Approximate values: calculated results with some random noise added.

The ΔEc (WTe2 relative to Mo0.75W0.25Se2) obtained with approximate r2SCAN+rVV10 with HSE06 band edges for 1L-WTe2/1L-MoxW1−xSe2 (x = 0.75) is 0.24 eV.
Q: What is the approximate r2SCAN Arrhenius activation energy for diffusion for vacancy-mediated gallium diffusion on the molybdenum sublattice in bcc Mo? A: 4.2 eV.
Within the approximate r2SCAN approximation, the lowest site segregation energy ΔE_seg for Ti with Br in solid solution (750 K) takes the value about -1.0 eV.
The table lists the approximate r2SCAN+rVV10 with HSE06 band edges ΔEv (BaZrO3 relative to Mg3P2) for Pm-3m BaZrO3(110) on an Ia-3 Mg3P2(110) substrate as -2.52 eV.
Approximate r2SCAN predicts the lowest calculated energy vs. the NN pair (charge 0, separation 5.09 Å) for a complex of a zinc-on-gallium substitution and a tellurium-on-antimony substitution in zinc-blende GaSb (F-43m) to be about 0.17 eV.
Question: For tellurium substituted for germanium or silicon at the interface of Si0.75Ge0.25 grown on Si(110) (1.19 x 10^14 cm^-2) (remark: the alloy is an ordered stand-in), what is the interface segregation energy E_seg with respect to bulk Si in approximate r2SCAN? Answer: about -0.07 eV.
Estimated lowest site segregation energy ΔE_seg for the As impurity in HCP Co at T = 650 K (approximate r2SCAN): -0.22 eV.
Next is a complex of a silicon-on-indium substitution and a molybdenum-on-indium substitution in bixbyite In2O3, where approximate HSE06 puts the Eb for neutral pair from neutral constituents (energy released on pairing) at about 0.0 eV.
Method: approximate HSE06; property: metastable (4+/3+) defect level above the top of the valence band; structure: a complex of a sulfur-on-oxygen substitution and an indium-on-hafnium substitution in m-HfO2 (remark: a level of In_Hf–S_O may be missing); value: about 0.7 eV.
What does approximate r2SCAN give for the lowest calculated energy vs. the NN pair (charge +3, separation 3.55 Å) of a complex of a tungsten-on-hafnium substitution and a fluorine-on-oxygen substitution in HfZrO4 (Pc, chemically ordered alloy)? -0.21 eV.
